Estimated by a model fitted to DFT

At the ML-predicted HSE06 level, P on Al's site next to interstitial N in zinc-blende AlAs (space group F-43m) shows a binding energy (positive if they attract) (P_Al(0) + N_i(-1) → P_Al–N_i(-1)) of 0.79 eV.

At the estimated HSE06 level, a carbon–selenium defect pair (C_Mg–Se_O) in rocksalt MgO shows a binding energy (positive if they attract) (between neutral defects) of 1.73 eV.

At the ML-predicted HSE06 level, a barium–lithium defect pair (Ba_Si–Li_i) in alpha-quartz O2Si shows a binding energy (positive if they attract) (Ba_Si(+1) + Li_i(+1) → Ba_Si–Li_i(+2)) of 0.35 eV.

According to ML-estimated HSE06, a scandium–silicon defect pair (Sc_Hf–Si_Hf) in monoclinic HfO2 (remark: shallow levels aren't counted) has a transition level above valence band (0/-1) of 0.98 eV.